Estimates, from a fitted model

For each compound: ML-estimated band gap [eV]; ML-estimated elastic modulus [gigapascals]; ML-estimated melting point [K]; ML-estimated highest zone-centre phonon frequency [cm⁻¹]; ML-estimated Debye temperature [K]
sodium copper palladium arsenide (Na2Cu0.9Pd0.1As) 1.1, 44.1, 959, 280, 260
Ca3Si0.7Ge0.3O 0.8, 105, 1827, 409, 451
Tl2Te0.85W0.15O3 2.8, 30.6, 845, 704, 152
Ag3OBr0.42I0.58 1.2, 33.9, 927, 471, 143
BiS0.69Se0.31I 1.4, 30.5, 802, 279, 133
Cd0.04Zn0.96SiAs2 1.9, 111, 1312, 408, 342
KNb0.79Ta0.21O3 3.2, 160, 1598, 787, 443
Mg0.25Co0.75Cd3Se4O12 3.7, 56, 1012, 813, 286
praseodymium beryllium titanium oxide (Pr2Be2TiO7) 3.7, 197, 1862, 902, 529
lithium barium zinc arsenide (Li3Ba5ZnAs5) 1.1, 64, 1454, 323, 242
CdAgPSe4 2.0, 40.9, 934, 403, 183
Zn4SSe2Te0.97O0.03 2.4, 76, 1574, 327, 270
Cs2SI6 1.6, 15.5, 738, 254, 105
Na2Lu2SiS6 (Cc, #9) 3.4, 53, 1362, 528, 252
Na2SrSiSe4 (P3_1, #144) 3.4, 38.7, 1204, 423, 225
La4V0.04FeSb1.96S10 1.0, 65, 1443, 370, 258
Cu1.7Ag0.3ZnSnS4 1.5, 75, 1236, 359, 296
Ba1.8Sr0.2V2W2O11 1.8, 115, 1729, 942, 337
Mg0.1B13C1.9 1.7, 379, 2447, 1505, 1272
Ga1.26B0.74O3 5.3, 218, 1537, 1294, 627
CsAlS2 4.7, 25.2, 1284, 519, 187
yttrium barium magnesium oxide (Y2BaMgO5) 5.3, 180, 2178, 673, 460
GaP0.3Sb0.7 1.0, 95, 1060, 338, 308
hafnium zirconium oxide (Hf0.96Zr0.04O2) 5.6, 271, 2860, 769, 483
lanthanum iron chromium oxide (LaFe0.6Cr0.4O3) 1.8, 210, 2210, 688, 468
Cu3NbS3.43Se0.57 2.4, 66, 1382, 435, 287
C0.8Ge0.2O2 6.8, 24.3, 468, 1903, 285
barium sodium aluminum oxide (BaNaAl5O9) (P2_1/c, #14) 5.8, 113, 1876, 974, 501
Zr3Ag2SeS9 1.6, 62, 1260, 407, 257
Cu3Ge0.05As0.95S4 1.3, 83, 964, 366, 333
SnSe0.24Te0.76 0.22, 58, 1015, 66.7, 199
Sb2Se1.65S1.35 1.3, 36.8, 824, 293, 188